Surrogate-model predictions for possibly hypothetical materials (not first-principles results).

ML-r2SCAN gives a single As ↔ Bi site swap in Ga8BiAs7 (F-43m) (charge: 0) a ΔE for site exchange of a nearby atom pair of -0.4 eV.
an ML model of a dielectric-dependent hybrid + spin-orbit coupling predicts that AgNbO3/SrHfO3 on Ba0.5Sr0.5TiO3(001) (remark: this method failed a lab check) has a conduction-band edge of SrHfO3 above that of AgNbO3 of 2.9 eV.
ML-r2SCAN predicts that barium aluminum tantalate (R-3m) has an electron effective mass of 1.3 mₑ.
ML-r²SCAN+rVV10 gives vanadium ditelluride/single-layer WSSe (Se side down) a work per unit area to rigidly separate the interface of 0.3 J/m².